Estimated by a model fitted to DFT

ML-estimated DFT-HSE06 gives the (Ni_{i}–Lu_{Ga}) defect complex in gallium nitride (remark: shallow levels aren't counted) a transition level ε(2+/+) measured from the VBM of 0.84 eV.

ML-DFT-HSE06 predicts that the (Ta_{B}–Ta_{B}) defect complex in boron nitride (F-43m, No. 216) (remark: shallow levels aren't counted) has a transition level ε(2+/+) measured from the VBM of 3.13 eV.

surrogate DFT-HSE06 gives the (N_{i}–Li_{i}) defect complex in zinc oxide (remark: shallow levels aren't counted) a transition level ε(+/0) measured from the VBM of 1.04 eV.

ML-DFT-HSE06 gives the (Se_{O}–Ge_{Si}) defect complex in alpha-quartz silica (remark: shallow levels aren't counted) an acceptor ionization energy (0/-) of 6.79 eV.